## a-Nb0.9Nd0.1O2.4/GaN stack
ML-r2SCAN with hybrid band edges results
remark: a learned potential made the glass; this method failed a lab check; 4f levels left out
electron barrier: 0.89 eV

## a-Er0.6Sc0.4O1.5/InGaAs2 stack
ML-r2SCAN with hybrid band edges results
remark: a learned potential made the glass; this method failed a lab check; 4f levels left out
electron barrier: 2.74 eV